Estimated by a model fitted to DFT

ML-HSE06 run on monoclinic ZrO2 in P21/c, W on Zr's site next to interstitial F (remark: shallow levels aren't counted) finished: ε(0/−) − Ev = 3.81 eV
ML-predicted HSE06 run on m-hafnium(IV) oxide, Hf-site Lu next to a native O interstitial (remark: shallow levels aren't counted) finished: ε(+/0) − Ev = 1.19 eV
surrogate HSE06 run on 4H-carborundum, C-site Ag next to Si-site Be (remark: shallow levels aren't counted) finished: ε(3+/2+) − Ev = 0.01 eV
ML-predicted HSE06 run on zinc-blende GaAs in F-43m, Fe on Ga's site next to a vacancy of Ga (remark: shallow levels aren't counted) finished: ε(+/0) − Ev = 0.07 eV
ML-predicted HSE06 run on 2H-tungsten(IV) selenide in P63/mmc, W-site Ba next to W-site Si (remark: shallow levels aren't counted) finished: ε(+/0) − Ev = 0.05 eV
surrogate HSE06 run on hafnium(IV) silicate in I41/amd, Si-site P next to an interstitial Cu atom (remark: shallow levels aren't counted) finished: ε(2+/0) − Ev = 4.69 eV
estimated HSE06 run on alpha-quartz silicon(IV) oxide in P3221, O-site F next to Si-site Na (remark: shallow levels aren't counted) finished: ε(2+/+) − Ev = 0.39 eV
estimated HSE06 run on elemental silicon, Al-vacancy complex (remark: shallow levels aren't counted) finished: ε(−/2−) − Ev = 1.08 eV
ML-estimated HSE06 run on gallium mononitride, N-site O next to an interstitial Fe atom (remark: shallow levels aren't counted) finished: ε(2+/+) − Ev = 1.93 eV
estimated HSE06 run on wurtzite beryllium monoxide, Be-site Sb next to an interstitial Cu atom (remark: shallow levels aren't counted) finished: ε(2+/0) − Ev = 5.45 eV
estimated HSE06 run on α-Al2O3 in R-3c, vacancy of Al next to interstitial Cu (remark: shallow levels aren't counted) finished: ε(2+/+) − Ev = 0.66 eV